Q: What does ML-r2SCAN give for Ba2ZrO4(170) surface (C222_1) (from the bulk band edges)?
A: The ionization potential is 4.30 eV.

Task: estimate the ML-HSE06 result for the (110) surface of Th3P4 (I-43d) (from the bulk band edges).
Answer: ionization potential 4.75 eV

Task: estimate the ML-r2SCAN+U result for the (010) surface of CrTaO4 (Cmcm) (from the bulk band edges).
Answer: ionization potential 7.32 eV

Q: What does ML-r2SCAN give for LiCa2InSi2(101) surface (Pnma) (from the bulk band edges)?
A: The ionization potential is 2.95 eV.

Task: estimate the ML-r2SCAN result for the (011) surface of Ti2CO6 (Pbcm) (from the bulk band edges).
Answer: ionization potential 8.10 eV

Q: What does ML-r2SCAN give for the (110) surface of MgS (Fm-3m) (from the bulk band edges)?
A: The ionization potential is 5.73 eV.

Task: estimate the ML-r2SCAN result for NiPd3O4(111) surface (Pmna) (from the bulk band edges).
Answer: ionization potential 5.14 eV

Task: estimate the ML-r2SCAN+rVV10 result for Bi2Cr3O12(11-1) surface (C2/c) (from the bulk band edges).
Answer: ionization potential 7.51 eV

Q: What does ML-r2SCAN give for AgSn2(VO4)3(01-12) surface (R-3c) (from the bulk band edges)?
A: The ionization potential is 7.83 eV.

Q: What does ML-r2SCAN give for Ca2LaPrCr2O8(100) surface (P2_1) (from the bulk band edges) (remark: 4f levels left out)?
A: The ionization potential is 3.75 eV.

Q: What does ML-HSE06 give for the (001) surface of MnLa2S4 (I-4) (from the bulk band edges)?
A: The ionization potential is 6.00 eV.

Task: estimate the ML-HSE06 result for dicesium cerium hexachloride(10-12) surface (P-3m1) (from the bulk band edges).
Answer: ionization potential 8.28 eV

Task: estimate the ML-HSE06 result for SrTi2O5(010) surface (Pbam) (from the bulk band edges).
Answer: ionization potential 7.55 eV

Task: estimate the ML-r2SCAN+rVV10 result for SbSiAs4Te3(01-11) surface (P-3) (from the bulk band edges).
Answer: ionization potential 4.88 eV

Task: estimate the ML-r2SCAN+U result for Cr8TeMo3O24(100) surface (P-4) (from the bulk band edges).
Answer: ionization potential 6.64 eV

Q: What does ML-r2SCAN+U give for LaMnTaO6(11-20) surface (P312) (from the bulk band edges)?
A: The ionization potential is 7.26 eV.

Task: estimate the ML-r2SCAN+rVV10 result for sodium bismuth disulfide(0001) surface (R-3m) (from the bulk band edges).
Answer: ionization potential 3.44 eV

Q: What does ML-HSE06 give for arsenious oxide(100) surface (Pnma) (from the bulk band edges)?
A: The ionization potential is 6.58 eV.

Q: What does ML-r2SCAN give for the (010) surface of Cu2CdSiS4 (Pc) (from the bulk band edges)?
A: The ionization potential is 5.31 eV.

Task: estimate the ML-HSE06 result for CoPtGa2O6(0001) surface (R-3m) (from the bulk band edges).
Answer: ionization potential 6.38 eV

Task: estimate the ML-HSE06 result for bismuth thiobromide(100) surface (Pnma) (from the bulk band edges).
Answer: ionization potential 6.82 eV

Q: What does ML-r2SCAN give for the (10-1) surface of Mg2Al2Si2O9 (P-1) (from the bulk band edges)?
A: The ionization potential is 7.42 eV.

Q: What does ML-HSE06 give for the (010) surface of Ni(H2CO3)2·H2O (P-1) (from the bulk band edges)?
A: The ionization potential is 7.36 eV.

Q: What does ML-r2SCAN give for the (201) surface of BaCuCrSe3 (P21/m) (from the bulk band edges)?
A: The ionization potential is 4.08 eV.